Ba2ZrS4 (001) covered by BaNbO3 (100) by ML-r2SCAN+rVV10 with HSE06 band edges (remark: this method failed a lab check) → n-type Schottky barrier height -0.65 eV
RbSmSe2 (11-20) covered by VRh3 (110) by ML-r2SCAN+rVV10 with HSE06 band edges (remark: this method failed a lab check; 4f levels left out) → n-type Schottky barrier height 0.73 eV
Na2Te (111) covered by SrPd5 (0001) by ML-r2SCAN+rVV10 with HSE06 band edges (remark: this method failed a lab check) → n-type Schottky barrier height 0.66 eV
KAlF4 (001) covered by LaPd3 (111) by ML-r2SCAN+rVV10 with HSE06 band edges (remark: this method failed a lab check) → n-type Schottky barrier height 3.29 eV
GeSe (001) covered by YGe3 (021) by ML-r2SCAN+rVV10 with HSE06 band edges (remark: this method failed a lab check) → n-type Schottky barrier height 0.91 eV
I41md NbP(101) on Pbam PbZrO3(001) by ML-r2SCAN+rVV10 with HSE06 band edges (remark: this method failed a lab check) → n-type Schottky barrier height 0.69 eV
Ba3V2O8 (0001) covered by ZrC (100), lattice match 2 by ML-r2SCAN+rVV10 with HSE06 band edges (remark: this method failed a lab check) → n-type Schottky barrier height 1.29 eV
GaGeTe (0001) covered by Mo (110) by ML-r2SCAN+rVV10 with HSE06 band edges (remark: this method failed a lab check) → n-type Schottky barrier height 0.44 eV
Zr3N4 (100) covered by Nb (111) by ML-r2SCAN+rVV10 with HSE06 band edges (remark: this method failed a lab check) → n-type Schottky barrier height 0.10 eV
ZnSiN2 (100) covered by Nb3Pt (110) by ML-r2SCAN+rVV10 with HSE06 band edges (remark: this method failed a lab check) → n-type Schottky barrier height 2.16 eV
CaZn2As2 (0001) covered by Hf5Si3 (10-10) by ML-r2SCAN+rVV10 with HSE06 band edges (remark: this method failed a lab check) → n-type Schottky barrier height 0.61 eV
Fd-3m TiW(100) [bcc (100)] on R-3 In6WO12(0001) by ML-r2SCAN+rVV10 with HSE06 band edges (remark: this method failed a lab check) → n-type Schottky barrier height -0.04 eV